Pb10PdBaO11 (space group No. 6), (Ba_Pd + Pd_Ba) defect complex, charge: 0
functional: ML-DFT-r2SCAN
energy to exchange two nearby atoms: 2.30 eV

IrMgO3 (space group No. 62), (Mg_Ir + Ir_Mg) defect complex, charge: 0
functional: ML-DFT-r2SCAN
energy to exchange two nearby atoms: 1.32 eV

IrPtNiTa (space group No. 47), (Ni_Pt + Pt_Ni) defect complex, charge: 0
functional: ML-DFT-r2SCAN
energy to exchange two nearby atoms: 0.16 eV

C17H17ClN2O (space group No. 2), (H_C + C_H) defect complex, charge: 0
functional: ML-DFT-r2SCAN
energy to exchange two nearby atoms: 0.74 eV

ZrHfC2 (space group No. 166), (C_Hf + Hf_C) defect complex, charge: 0
functional: ML-DFT-r2SCAN
energy to exchange two nearby atoms: 13.86 eV

CsAuC2 (space group P4/mmm), Au and Cs on each other's sites, charge: 0
functional: ML-DFT-r2SCAN
energy to exchange two nearby atoms: 3.95 eV

RhZr2Si3 (space group No. 194), (Rh_Si + Si_Rh) defect complex, charge: 0
functional: ML-DFT-r2SCAN
energy to exchange two nearby atoms: 1.35 eV

stannite SnCdCu2Te4, (Cu_Cd + Cd_Cu) defect complex, charge: 0
functional: ML-r2SCAN+rVV10
energy to exchange two nearby atoms: 0.15 eV

L21 AlMnCo2, (Co_Mn + Mn_Co) defect complex, charge: 0
functional: ML-DFT-r2SCAN
energy to exchange two nearby atoms: 0.01 eV

RbNa3O8 (space group No. 139), (Rb_Na + Na_Rb) defect complex, charge: 0
functional: ML-r2SCAN+U
energy to exchange two nearby atoms: 0.92 eV

Al2FeGe (space group No. 136), (Fe_Ge + Ge_Fe) defect complex, charge: 0
functional: ML-DFT-r2SCAN
energy to exchange two nearby atoms: 2.15 eV

SnHf3C (space group No. 63), (C_Hf + Hf_C) defect complex, charge: 0
functional: ML-DFT-r2SCAN
energy to exchange two nearby atoms: 9.61 eV

barium selenide (BaSe) (space group No. 225), (Ba_Se + Se_Ba) defect complex, charge: 0
functional: ML-r2SCAN+rVV10
energy to exchange two nearby atoms: 9.43 eV

magnesium hafnate (MgHfO3) (space group No. 15), (Hf_Mg + Mg_Hf) defect complex, charge: 0
functional: ML-DFT-r2SCAN
energy to exchange two nearby atoms: 1.06 eV

FeTaO4 (space group Pnna), Fe and Ta on each other's sites, charge: 0
functional: ML-DFT-r2SCAN
energy to exchange two nearby atoms: 1.20 eV

Sr5Ge5O13 (space group P4/m), Ge and Sr on each other's sites, charge: 0
functional: ML-r2SCAN+U
energy to exchange two nearby atoms: 3.71 eV

In2ScLuSr4O10 (space group No. 81), (In_Sc + Sc_In) defect complex, charge: 0
functional: ML-DFT-r2SCAN
energy to exchange two nearby atoms: 0.03 eV

Sc2TeAs2F (space group No. 115), (As_Sc + Sc_As) defect complex, charge: 0
functional: ML-DFT-r2SCAN
energy to exchange two nearby atoms: 3.14 eV

Ca2CuLa4Si3 (space group P-4m2), Si and La on each other's sites, charge: 0
functional: ML-DFT-r2SCAN
energy to exchange two nearby atoms: 2.88 eV

C17H15NaNO6 (space group No. 15), (N_O + O_N) defect complex, charge: 0
functional: ML-r2SCAN+rVV10
energy to exchange two nearby atoms: 2.44 eV

AlTi6Mg6Si3C8 (space group No. 47), (Al_C + C_Al) defect complex, charge: 0
functional: ML-DFT-r2SCAN
energy to exchange two nearby atoms: 3.07 eV

Ga2CuSr8 (space group No. 12), (Ga_Cu + Cu_Ga) defect complex, charge: 0
functional: ML-DFT-r2SCAN
energy to exchange two nearby atoms: 0.13 eV

iridium monosilicide (IrSi) (space group No. 62), (Ir_Si + Si_Ir) defect complex, charge: 0
functional: ML-DFT-r2SCAN
energy to exchange two nearby atoms: 3.23 eV

Ag3GaSc2Se6 (space group No. 122), (Ag_Ga + Ga_Ag) defect complex, charge: 0
functional: ML-r2SCAN+rVV10
energy to exchange two nearby atoms: 1.10 eV